* CaSe3 [P-421m]: ML-r²SCAN+U (remark: without LO-TO splitting) highest-frequency Γ mode without LO–TO splitting 259 1/cm
* nickel rhodium oxide (Ni2Rh2O5) [P-3]: ML-r²SCAN+U (remark: without LO-TO splitting) highest-frequency Γ mode without LO–TO splitting 613 1/cm
* trirutile magnesium antimonate: ML-r²SCAN+U (remark: without LO-TO splitting) highest-frequency Γ mode without LO–TO splitting 803 1/cm
* YZr3Sc2Cu3Pd3 [R-3m]: ML-DFT (r2SCAN) (remark: without LO-TO splitting) highest-frequency Γ mode without LO–TO splitting 225 1/cm
* La4Zr3GeO13 [C2]: ML-r²SCANh (remark: without LO-TO splitting) highest-frequency Γ mode without LO–TO splitting 736 1/cm
* K2Be(H2P2O7)2·2H2O [P-1]: ML-DFT (r2SCAN) (remark: without LO-TO splitting) highest-frequency Γ mode without LO–TO splitting 3460 1/cm
* RbAl7O2N6 [I-4m2]: ML-hybrid DFT (HSE06) (remark: without LO-TO splitting) highest-frequency Γ mode without LO–TO splitting 904 1/cm
* ordered CdTe0.5S0.5 [R3m]: ML-r²SCAN+rVV10 (remark: without LO-TO splitting) highest-frequency Γ mode without LO–TO splitting 256 1/cm
* AgBSe2 [C2/m]: ML-DFT (r2SCAN) (remark: without LO-TO splitting) highest-frequency Γ mode without LO–TO splitting 870 1/cm
* barium scandium tungsten oxide (Ba2ScWO6) [C2/m]: ML-r²SCAN+U+rVV10 (remark: without LO-TO splitting) highest-frequency Γ mode without LO–TO splitting 813 1/cm
* Li2V3Pt2AuIn3 [I-4m2]: ML-HSEsol (remark: without LO-TO splitting) highest-frequency Γ mode without LO–TO splitting 381 1/cm
* Ca3Al2Si3O12 [Ia-3d]: ML-DFT (r2SCAN) (remark: without LO-TO splitting) highest-frequency Γ mode without LO–TO splitting 985 1/cm
* lead metaniobate [P2/m]: ML-HSE06+D3 (remark: without LO-TO splitting) highest-frequency Γ mode without LO–TO splitting 901 1/cm
* molybdenum ruthenium fluoride (MoRu2F6) [C2/c]: ML-r²SCAN+U+rVV10 (remark: without LO-TO splitting) highest-frequency Γ mode without LO–TO splitting 555 1/cm
* Sr3ZrO6 [R-3]: ML-DFT (r2SCAN) (remark: without LO-TO splitting) highest-frequency Γ mode without LO–TO splitting 711 1/cm
* BiInTeSe2 [R3m]: ML-r²SCAN+rVV10 (remark: without LO-TO splitting) highest-frequency Γ mode without LO–TO splitting 184 1/cm